{"compound": "Fm-3m DyH2(111)/Fm-3m CdO(100)", "method": "ML-r2SCAN+rVV10", "remark": "this method failed a lab check", "interface separation energy [J m⁻²]": 2.08}